These calculated values have been blurred a little, so none is exact

{"formula": "monoclinic HfO2", "case": "oxygen divacancy (v(O)–v(O))", "xc": "approximate hybrid DFT (HSE06)", "double donor level (2+/+) above E_v [eV]": 4.19}
{"formula": "HfZrO4", "sg": "Pc, #7", "case": "Si–Al defect pair (Si(Hf)–Al(Zr)), modeled as an ordered alloy", "xc": "approximate hybrid DFT (HSE06)", "remark": "the host may rearrange around Al_Zr–Si_Hf(+1); the host may rearrange around Al_Zr–Si_Hf(+2)", "double donor level (2+/+) above E_v [eV]": -0.07}
{"formula": "α-quartz SiO2", "case": "Na–S defect pair (Na(i)–S(O))", "xc": "approximate hybrid DFT (HSE06)", "remark": "S_O–Na_i(+3) may not be converged; the host may rearrange around S_O–Na_i(+3)", "transition level (3+/0) above E_v [eV]": 2.71}
{"formula": "theta-Al2O3", "case": "N–Hf defect pair (N(O)–Hf(Al))", "xc": "approximate hybrid DFT (HSE06)", "acceptor level (0/-) above E_v [eV]": 6.15}
{"formula": "4H-SiC", "sg": "P63mc", "case": "Mg on Si's site next to interstitial O", "xc": "approximate hybrid DFT (HSE06)", "double acceptor level (-/2-) above E_v [eV]": 2.42}
{"formula": "β-Si3N4", "sg": "P6_3/m, #176", "case": "C–C defect pair (C(Si)–C(N))", "xc": "approximate hybrid DFT (HSE06)", "acceptor level (0/-) above E_v [eV]": 2.26}
{"formula": "zinc-blende GaAs", "sg": "F-43m, #216", "case": "O–Ga defect pair (O(As)–Ga(As))", "xc": "approximate hybrid DFT (HSE06)", "acceptor level (0/-) above E_v [eV]": 0.4}
{"formula": "wurtzite ZnO", "sg": "P63mc", "case": "Ag on Zn's site next to S on O's site", "xc": "approximate hybrid DFT (HSE06)", "transition level (3+/0) above E_v [eV]": 1.05}